Estimates only: a machine-learned model predicted what each named method would give, and no value below is a calculation or measurement. Some random noise has been added.

Next is an interstitial Co atom at the boundary between Ge(110) and a film of HfGe (FeB type) (remark: an idealized interface), where surrogate r2SCAN puts the interface segregation energy (referenced to the dopant inside the semiconductor, negative if the best interface site attracts it) at about -2.3 eV.
Surrogate r2SCAN interfacial work of separation for W(110) on delafossite-type PtCoO2(11-20) with 9.5 atoms/nm² of Cl where the two meet (remark: not checked against measurements): about 0.04 J/m².
If surrogate r2SCAN is used for the TiNi2Ga/SiGe(001) interface with interstitial B (remark: an idealized interface), the resulting dopant segregation energy (best interface site relative to the semiconductor interior, negative if the interface is preferred) is -3.2 eV.
Estimated binding energy (drop in energy from two distant neutral defects to one neutral pair) for Pt at an interstitial site and interstitial Cr side by side in SiGe (F-43m) (surrogate HSE06): 1.0 eV.
At the surrogate r2SCAN+rVV10 level, the interfacial work of separation (both surfaces relaxed, impurity retained by the one that binds it more strongly) for the Sr(111)/anti-CdI2-type Ta2C(01-11) stack with 9.3 atoms of C per square nanometre between the layers (remark: this method has passed no lab check, and failed one on pairs that react) is 2.6 J/m².
The surrogate r2SCAN functional places the relaxed work of separation (impurity left on the energetically preferred surface) for the Sr(001)/rock salt-type ZrC(001) stack with 1.3e15 S atoms per square centimetre between the layers (remark: not checked against measurements) at 0.2 J/m2.
Going by surrogate HSE06, the pair binding energy (neutral charge states, negative if unbound) for the first-neighbour pair formed by Ge occupying one B site and Mn at an interstitial site in zinc-blende BAs should be 0.1 eV.
The surrogate r2SCAN functional places the best-site segregation energy for a single Bi atom replacing Si located at the SiGe(110)/IrGe boundary (remark: an idealized interface) at about -1.27 eV.
The surrogate r2SCAN number for the interface segregation energy (referenced to the dopant inside the semiconductor, negative if the best interface site attracts it) of Hf at an interstitial site at the VN/Si(001) interface (remark: an idealized interface) is -2.96 eV.
Density functional theory with surrogate HSE06 puts the full dissociation energy (cost of separating the cluster into a vacancy and individual dopants, all neutral) for a monovacancy with one Se and one Sb substituted in its first shell in Ge at about 3.74 eV.
We consider one Fe atom in an interstitial position trapped by a single Bi4V defect in Si (remark: all defects neutral), for which the surrogate HSE06 interstitial-to-cluster binding energy is 0.44 eV.
Result for Sb(0001) in contact with Al2O3(100) (β-gallia structure) across an interface containing an amount of S equivalent to 1.50 ML (remark: this method failed a lab check: a work of adhesion's change between two substrates), surrogate r2SCAN+rVV10 level, work of separation (relaxed, with the impurity staying on whichever surface gives the lower energy): 0.2 J/m².
This section concerns substitutional Zn on the Si site at the interface that SiGe(001) forms with ScGe (remark: an idealized interface), whose energy of segregation (dopant at the optimal interface site minus dopant in the semiconductor) in surrogate r2SCAN is about -1.6 eV.
Checked the surrogate r2SCAN interfacial dopant segregation energy for Te occupying one Ge site sitting between the Ag film and the Ge(110) surface (remark: an idealized interface) and got -2.12 eV.
